Estimates from a network trained on simulations for known or invented materials.

Ba2BN2Br (space group Cmce) by ML-r2SCAN+rVV10 → valence-band hole effective mass 2.48 m_0
Sr2ZnAsP (space group Cmc21) by ML-r2SCAN+rVV10 → valence-band hole effective mass 0.42 m_0
Rb2KPaO4 (space group P2/m) by ML-r2SCAN meta-GGA → valence-band hole effective mass 2.50 m_0
Cs5Rb3Li10F18 (space group C2/c) by ML-r2SCAN meta-GGA → valence-band hole effective mass 13.6 m_0
SrCo7CuF17 (space group Cmcm) by ML-r2SCAN+U → valence-band hole effective mass 16.0 m_0
K2PdPtO4 (space group Amm2) by ML-r2SCAN meta-GGA → valence-band hole effective mass 3.10 m_0
magnesium difluoride (space group P-62m) by ML-r2SCAN+rVV10 → valence-band hole effective mass 6.1 m_0
lead zirconate titanate 50/50 (space group Cm) by ML-r2SCAN meta-GGA → valence-band hole effective mass 0.66 m_0